Surrogate-model predictions

Compound & Space group & System & Method & Result \\
\hline
monoclinic ZrO2 & - & V_O defect with Li at a site normally held by Zr as its nearest neighbour & estimated HSE06 & fixed-charge binding energy (q = +2) 1.2 eV \\
rutile SnO2 & - & Cu_Sn-Fe_Sn pair & surrogate HSE06 & binding energy (positive if they attract) (between neutral defects) 1.09 eV \\
2H-WS2 & P63/mmc & K atom at an interstitial site beside Ti substituting for W & surrogate HSE06 & association energy for Ti_W(-1) + K_i(+1) → Ti_W–K_i(0) 0.61 eV \\
α-Al2O3 & - & nearest-neighbor pair of substitutional Ti on the Al sublattice and Mn substituting for Al & ML-estimated HSE06 & charge-conserving binding energy for Mn_Al(-2) + Ti_Al(-1) → Mn_Al–Ti_Al(-3) -0.45 eV \\